Surrogate-model predictions

hafnium oxide [Pca2_1], nearest-neighbor Al_Hf–Mo_Hf pair / estimated HSE06 hybrid DFT / pairing energy (isolated defects minus complex) for (Al_Hf-Mo_Hf)′′′′′′ formed from Al_Hf′ + Mo_Hf′′′′′ -0.34 eV
theta-alumina, nearest-neighbor Hf_Al–Zn_Al pair / ML-estimated HSE06 hybrid DFT / pairing energy (isolated defects minus complex) for Fermi energy at mid-gap 0.68 eV
cuprite (cuprous oxide), nearest-neighbor Si_Cu–Li_i pair / estimated HSE06 hybrid DFT / pairing energy (isolated defects minus complex) for neutral defects -0.1 eV
hexagonal lanthanum oxide, nearest-neighbor C_La–N_i pair / estimated HSE06 hybrid DFT / pairing energy (isolated defects minus complex) for neutral defects 3.65 eV
HZO [Pc], nearest-neighbor Al_Zr–V_O pair, an ordered alloy / ML-estimated HSE06 hybrid DFT (remark: shallow levels aren't counted) / charge-state transition level (-/3-) referenced to the VBM 5.4 eV
monoclinic ZrO2 [P21/c], interstitial H next to interstitial vanadium (V, which isn't a vacancy) / ML-HSE06 hybrid DFT (remark: shallow levels aren't counted) / charge-state transition level (+/0) referenced to the VBM 3.56 eV
beta-Ga2O3 [C2/m], vacancy of Ga next to interstitial N / ML-estimated HSE06 hybrid DFT / pairing energy (isolated defects minus complex) for neutral defects 4.52 eV
α-germanium, nearest-neighbor Zn_Ge–Cr_i pair / ML-estimated HSE06 hybrid DFT / pairing energy (isolated defects minus complex) for (Zn_Ge-Cr_i)′ formed from Zn_Ge′′ + Cr_i^• 0.87 eV
silicon carbide [F-43m], F interstitial migration, 3C, singly positive / ML-predicted r2SCAN meta-GGA / migration barrier 2.24 eV
hafnium silicate [I4_1/amd], nearest-neighbor Al_Hf–V_Hf pair / ML-estimated HSE06 hybrid DFT / pairing energy (isolated defects minus complex) for (Al_Hf-V_Hf)′ formed from Al_Hf′ + V_Hf^× 0.6 eV
β-Si3N4 [P63/m], Y on Si's site next to interstitial vanadium (V, which isn't a vacancy) / ML-HSE06 hybrid DFT / pairing energy (isolated defects minus complex) for Fermi energy at the conduction band edge -0.1 eV
cubic scandium oxide [Ia-3], nearest-neighbor K_i–N_i pair / ML-HSE06 hybrid DFT / pairing energy (isolated defects minus complex) for (K_i-N_i)′ formed from K_i^• + N_i′′ 0.98 eV
zinc-blende cadmium telluride [F-43m], nearest-neighbor La_Cd–Sb_Cd pair / ML-HSE06 hybrid DFT / pairing energy (isolated defects minus complex) for neutral defects -0.15 eV
wurtzite gallium nitride [P6_3mc], nearest-neighbor In_Ga–Cr_i pair / ML-HSE06 hybrid DFT / pairing energy (isolated defects minus complex) for (In_Ga-Cr_i)^••• formed from In_Ga^× + Cr_i^••• 0.02 eV
germanium dioxide [P4_2/mnm], Lu interstitial migration, rutile, triply positive / estimated r2SCAN meta-GGA / migration barrier 1.67 eV
cubic diamond (carbon), nearest-neighbor Si_C–Zn_C pair / estimated HSE06 hybrid DFT (remark: shallow levels aren't counted) / charge-state transition level (0/-) under the CBM 1.52 eV
cubic boron arsenide [F-43m], nearest-neighbor La_B–Cu_i pair / surrogate HSE06 hybrid DFT / pairing energy (isolated defects minus complex) for (La_B-Cu_i)′ formed from La_B^× + Cu_i′ 0.39 eV
LaAlO3 [R-3c], Pd migration by the interstitial mechanism, rhombohedral, charge +1 / ML-estimated HSE06 hybrid DFT / migration barrier 1.83 eV
aluminum arsenide [F-43m], Zn interstitial migration, zinc-blende, doubly positive / estimated HSE06 hybrid DFT / migration barrier 0.56 eV
wurtzite aluminum nitride [P6_3mc], nearest-neighbor Lu_Al–H_i pair / ML-HSE06 hybrid DFT (remark: shallow levels aren't counted) / charge-state transition level (+/-) referenced to the VBM 3.3 eV
yttrium oxide [Ia-3], B interstitial migration, bixbyite, singly negative / ML-estimated r2SCAN meta-GGA / migration barrier 1.75 eV
alpha-quartz SiO2 [P3221], C on O's site next to Sr on Si's site / ML-HSE06 hybrid DFT / pairing energy (isolated defects minus complex) for (C_O-Sr_Si)^• formed from C_O^• + Sr_Si^× 7.05 eV
gallium antimonide-I, nearest-neighbor Hf_Ga–Cu_i pair / ML-predicted HSE06 hybrid DFT / pairing energy (isolated defects minus complex) for neutral defects 0.08 eV
rutile (titanium dioxide), nearest-neighbor Nb_Ti–Ni_i pair / ML-estimated HSE06 hybrid DFT (remark: shallow levels aren't counted) / charge-state transition level (+/0) referenced to the VBM 3.13 eV